A fitted model's guesses for materials that may not exist (not calculations):

Crystal  Space group  Case  Method  Remark  Result
Rb2NaSbSe4  I-42m  -  ML-r2SCAN+rVV10  -  hole mass 1.8 m_e
glassy Si0.8Sr0.11Zr0.09Ox  -  -  ML-r2SCAN+rVV10  a learned potential made the glass  density 2.8 g/cm³
C4H10Cl4MoO2  Cc  -  ML-r2SCAN+rVV10  -  bulk modulus 12 GPa
Ir (iridium)  Fm-3m  single gallium impurity atom  ML-DFT (r2SCAN)  -  heat of solution from its element -0.5 eV
Nb6Fe2Ni2O15  P-3  -  ML-r2SCAN+U+rVV10  -  formation energy -2.4 eV/atom
Cs2NaLa3Mg3Te9  C2  -  ML-hybrid DFT (HSE06)  -  electronic permittivity 5.5
Ni3Co gate electrode on amorphous ZrO2  -  -  ML-DFT (r2SCAN)  a learned potential made the glass  unrelaxed work of separation 2.0 J/m²
Tl3Ru on amorphous SiO2  -  -  ML-DFT (r2SCAN)  a learned potential made the glass  unrelaxed work of separation 0.1 J/m²
glassy La0.56K0.44O1.06  -  -  ML-r2SCAN+rVV10  a learned potential made the glass  formation energy -3.0 eV/atom
β-Ga2O3/β-Al1.5In0.5O3 on β-Al0.25Ga1.75O3(010)  -  -  an ML model of a dielectric-dependent hybrid with spin–orbit coupling  this method failed a lab check  electron barrier from the first layer into the second 0.8 eV
CuMnNbS4  Imm2  -  ML-DFT (r2SCAN)  -  estimated band gap 0.0 eV
PbSnC4N8  R3m  (11-20) surface  ML-r2SCAN+rVV10  -  ionization potential 6.1 eV